{"formula": "In0.625Al0.1875Ga0.1875As/Cd0.8125Mg0.1875S0.875Te0.125 on AlAs0.5625Sb0.4375(110)", "xc": "ML-HSE06 + SOC", "remark": "this method failed a lab check", "Ev(first layer) - Ev(second layer) [eV]": 1.04}
{"formula": "La6B(10-1) surface", "sg": "C2/c, monoclinic", "xc": "ML-GGA-PBEsol", "surface energy per unit area [J/m2]": 0.76}